crystal; symmetry; case; functional; remark; result
rhombohedral B6WO12 (11-20); R-3, no. 148; from the bulk band edges; ML-r2SCAN meta-GGA; -; valence band maximum below the vacuum level 8.04 eV
monoclinic Ga2Mg3P4; C2/c, no. 15; -; ML-r2SCAN meta-GGA; without LO-TO splitting; highest-frequency Γ mode without LO–TO splitting 379 1/cm
triclinic Bi4Ho3PrS9O3; P-1, no. 2; -; ML-r2SCAN+rVV10; -; bulk modulus B 65 GPa
Al0.1875Ga0.8125As0.5625P0.4375/GaP heterostructure on GaAs(110); -; -; ML-HSE06 with spin–orbit coupling; this method failed a lab check; valence band offset E_v(first layer) − E_v(second layer) 0.08 eV
cubic TcSCl; F-43m, no. 216; -; ML-r2SCAN+rVV10; -; bulk modulus B 62 GPa
hexagonal magnesium; P6/mmm, no. 191; Sb at infinite dilution; ML-r2SCAN meta-GGA; -; E_sol relative to the pure solute element -0.50 eV
tetragonal CaBa3S4 (1 1 2); P4/mmm, no. 123; -; ML-r2SCAN+rVV10; -; γ_surf 0.52 J/m^2
Bi(0001) on ZnO(10−10) (wurtzite structure); -; -; ML-r2SCAN+rVV10 with HSE06 band edges; -; n-SBH 0.30 eV